At the ML-r2SCAN with HSE06 band edges level, Nb₃Sn on top of BeTe(110) (remark: this method failed a lab check) shows an n-type Schottky barrier height of 1.71 eV.

At the ML-DFT (r2SCAN) level, NiY2S4 [C2/m] shows a bulk modulus B_0 of 69 GPa.

At the ML-r2SCAN+rVV10 with HSE06 band edges level, single-layer BiOCl in contact with Pt(110) (remark: this method failed a lab check) shows an n-type Schottky barrier height of 0.00 eV.

At the ML-DFT (r2SCAN) level, largely disordered LaMg on amorphous Al2O3 with 2 O/nm² between them (remark: a learned potential made the glass) shows an ideal work of separation with unrelaxed surfaces of 3.26 J/m^2.

At the ML-DFT (r2SCAN) level, La₆Mn₅Zn [Immm, orthorhombic] shows a formation energy from the elements of 0.05 eV atom⁻¹.

At the ML-DFT (r2SCAN) level, the (101) surface of CaZrNb13 [I4mm] shows a γ_surf of 1.83 J/m^2.

At the ML-r2SCAN+rVV10 with HSE06 band edges level, Li(110) on AlF3(01−12) (rhombohedral trifluoride structure) shows an n-type Schottky barrier height of 2.01 eV.

At the ML-r2SCAN with HSE06 band edges level, C on O's site in PbTc2O5 [Pnma] (in the growth that favours it most) (remark: further charges may be stable) shows a midgap formation energy of 4.03 eV.

At the ML-DFT (r2SCAN) level, LiSrScF₆ [P-31c, trigonal] shows a low-frequency dielectric constant of 7.5.

According to ML-RPBE, a (10-13) slab of ZrMnAs [P-62m, hexagonal] has a RPBE adsorption energy of OH of -1.92 eV.

According to ML-r2SCAN with HSE06's shift, amorphous Ti98Fe2 oxynitride with 31% N (remark: a learned potential made the glass; this method failed a lab check) has an estimated Tauc optical gap of 3.08 eV.

According to an ML model of a dielectric-dependent hybrid + SOC, the β-Ga₀.₇₅Al₁.₂₅O₃/β-Ga₂O₃ heterojunction on β-Al₀.₅In₀.₂₅Ga₁.₂₅O₃(010) (remark: this method failed a lab check) has a conduction band step from the first layer to the second layer of -1.27 eV.